Values estimated by a neural network for possibly hypothetical materials.

When amorphous Ge20Se26Te54 is calculated with ML-r²SCAN (remark: a learned potential made the glass), the ε(0) is 19.
We ran ML-r²SCAN on amorphous Pb59H15N11O15 at 2.040 g/cm³ (remark: a learned potential made the glass) and found that its ε(0) is 22.
When amorphous 49Al2O3-27.5B2O3-19.6Na2O-3.9GeO2 (mol%) is calculated with ML-r²SCAN (remark: a learned potential made the glass), the ε(0) is 6.4.
When amorphous Ge14S40Se39Bi7 is calculated with ML-r²SCAN (remark: a learned potential made the glass), the ε(0) is 9.
When amorphous In0.75Ta0.25O0.346N0.936 is calculated with ML-r²SCAN (remark: a learned potential made the glass), the ε(0) is 22.
We ran ML-r²SCAN on amorphous 42.5P2O5-42.5SiO2-9.4Ta2O5-5.5Ga2O3 (mol%) (remark: a learned potential made the glass) and found that its ε(0) is 5.8.
We ran ML-r²SCAN on amorphous Hf57Fe43 oxide (remark: a learned potential made the glass) and found that its ε(0) is 18.
We ran ML-r²SCAN on amorphous 58.7P2O5-22.2ZnO-19SiO2 (mol%) (remark: a learned potential made the glass) and found that its ε(0) is 5.2.